Predictions of a model fitted to DFT (not simulated directly).

RhNiSrAs2 (#146) by ML-r2SCAN meta-GGA => 633 nm reflectance 47.3 %
Ge4Se5 (#87) by ML-r2SCAN meta-GGA => quasi-static Q_LSPR (−ε1/ε2) at 633 nm 0.00
TiPtGa (P-6m2) by ML-r2SCAN meta-GGA => absorptive part of the interband relative permittivity at 1.25 eV 27.4
Zn2CaAsN (#160) by ML-r2SCAN meta-GGA => ν 0.247
KCoSe2O8 (#2) by ML-r2SCAN+U => total magnon bandwidth W_mag 4.2 meV
Pt5B16 (Pmma) by ML-r2SCAN meta-GGA => 450 nm reflectance 39.7 %
a-Ge49As25Se26 by ML-r2SCAN+rVV10 (remark: a learned potential made the glass) => mean coordination 3.2
Mg4Se3S (Pmn21) by ML-r2SCAN+rVV10 and r2SCAN => band strength A of the most intense IR absorption 502 km/mol
Sn2Pt9W (#123) by ML-r2SCAN meta-GGA => shear wave velocity 1.87 km s⁻¹
Co2Ho4C3 (#10) by ML-r2SCAN meta-GGA => ν 0.288
SnKSbTe3 (#152) by ML-HSE06 hybrid DFT => estimated smallest direct gap including spin–orbit coupling (SOC) 0.81 eV
film of KTaO3(110) [Pm-3m] on LuTaO4(010) [P2/c] by ML-r2SCAN+rVV10 with HSE06 band edges => conduction band offset of KTaO3 with respect to LuTaO4 -1.81 eV
PuAcNa2O6 (#14) by ML-r2SCAN+U => minimum lattice thermal conductivity 0.820 W/(m·K)
Ti3SnO8 (P2), interstitial B by ML-r2SCAN, against HSE06's band edges => ionization energy of the deepest defect level, measured from the nearer band edge 0.58 eV
Ge2Bi (#63) by ML-r2SCAN+rVV10 => atomisation energy per atom 3.35 eV/atom
Ac3Si6N11 (#113) by ML-r2SCAN meta-GGA => maximum e31,f 0.38 C m⁻²
Mn2Au4Hf3 (#189) by ML-r2SCAN meta-GGA => 650 nm reflectance 51.0 %
Cu3RhY4 (#25) by ML-r2SCAN meta-GGA => solar absorptance at zero transmittance 38.9 %
SrTaBr7 (P21/m) by ML-r2SCAN meta-GGA => ε_ion 4.7
NiNa6O4 (#36) by ML-r2SCAN+U => max. atomic moment 1.58 Bohr magnetons
InBS2 (#76) by ML-r2SCAN+SOC => Eg (r2SCAN+SOC) 1.74 eV
CaY2Mn4O12 (Cmme) by ML-r2SCAN shifted to the HSE06 gap => threshold energy for direct absorption of 10 per micrometer 3.19 eV
CoNbGe (#38) by ML-r2SCAN meta-GGA => universal elastic anisotropy (AU) 0.178
Al3Zn3GaSnIr8 (P-6m2) by ML-r2SCAN meta-GGA => net magnetic moment μ 0.000 μB/atom
MnScP (#62) by ML-r2SCAN meta-GGA => highest phonon frequency ω_max 376 cm-1
Pb2Ca (#229) by ML-r2SCAN meta-GGA => visible light transmittance of a 10 nm film 34.5 %
Y4PTeO2 (#10) by ML-r2SCAN+rVV10 => 550 nm reflectance 32.4 %
ScReP2 (P63/mmc) by ML-r2SCAN meta-GGA => average volume per atom 16.0 Å³/atom
ScSbO4 (#2) by ML-r2SCAN meta-GGA => average volume per atom 11.5 Å³/atom
AlIn5Zn4 (#2) by ML-r2SCAN meta-GGA => elastic constant C33 80 GPa
IrZr3 (#123) by ML-r2SCAN meta-GGA => lowest principal unscreened plasma frequency 4.15 eV
NbCu2O4F (#28) by ML-r2SCAN+rVV10 and HSE06 => highest polar longitudinal optical phonon frequency 886 cm-1